Estimated by a model fitted to DFT

formula & space group & system & functional & result \\
\hline
3C-SiC & - & As_Si-B_C pair & ML-estimated HSE06 & binding energy (positive if they attract) (As_Si(+1) + B_C(0) → As_Si–B_C(+1)) 0.72 eV \\
wurtzite AlN & - & Na_Al-H_i pair & ML-predicted HSE06 & charge-conserving binding energy for Na_Al(-2) + H_i(+1) → Na_Al–H_i(-1) 2.42 eV \\
monoclinic HfO2 & - & Sc_Hf substitutional defect directly beside interstitial N & ML-HSE06 & neutral binding energy 2.57 eV \\
α-quartz SiO2 & - & F_i-N_i pair & surrogate HSE06 & binding energy at E_F = mid-gap 1.32 eV \\
zinc-blende CdTe & - & As at a Te site next to a F_i interstitial & ML-estimated HSE06 & binding energy of the 0 complex 0.72 eV \\
α-Al2O3 & - & extra, interstitial O atom beside an Al vacancy & ML-HSE06 & binding energy (positive if they attract) (v_Al(+1) + O_i(+1) → v_Al–O_i(+2)) 2.2 eV \\
rutile GeO2 & P42/mnm & complex of one Na atom in place of a host Ge atom and the Fe_i defect at nearest-neighbour separation & estimated HSE06 & complex binding energy with E_F at the conduction band's bottom 1.64 eV \\
Cu2O & Pn-3m & complex of Cl at an O site and Fe substituting for Cu & estimated HSE06 & energy released by the reaction Cl_O(-1) + Fe_Cu(+1) → Cl_O–Fe_Cu(0) 1.01 eV \\
zinc-blende InP & F-43m & complex of nitrogen at a phosphorus site and yttrium at an indium site & ML-HSE06 & binding energy (positive if they attract) (between neutral defects) 0.39 eV \\
β-Ga2O3 & - & substitutional Cu on the Ga site and the Li_i defect on neighbouring sites & ML-predicted HSE06 & stabilization energy of the pair in Cu_Ga(-1) + Li_i(+1) → Cu_Ga–Li_i(0) 0.89 eV \\
zinc-blende ZnTe & - & first-neighbour pair formed by the Ga-on-Zn substitution and a vacancy on the Te sublattice & ML-HSE06 & binding energy (attraction positive) for Ga_Zn(+1) + v_Te(+2) → Ga_Zn–v_Te(+3) -0.63 eV \\
silicon & - & complex of an As_Si substitution and a sodium atom at an interstitial site & ML-HSE06 & binding energy of the complex formed via As_Si(+1) + Na_i(+1) + 2 e⁻ → As_Si–Na_i(0) 0.09 eV \\
germanium & - & nearest-neighbor pair of a Li atom at an interstitial site and Te at a Ge site & estimated HSE06 & E_B (neutral) 0.06 eV \\
romarchite (SnO) & - & nearest-neighbor pair of interstitial F and a S_O substitution & ML-HSE06 & stabilization energy of the pair in S_O(0) + F_i(-1) → S_O–F_i(-1) 0.22 eV \\
monoclinic ZrO2 & - & nearest-neighbor pair of a chlorine interstitial and barium in place of one zirconium atom & ML-estimated HSE06 & fixed-charge binding energy (q = +2) 0.78 eV \\
β-Si3N4 & - & carbon interstitial paired with interstitial hydrogen & ML-predicted HSE06 & Fermi-level-dependent binding energy at mid-gap 2.13 eV \\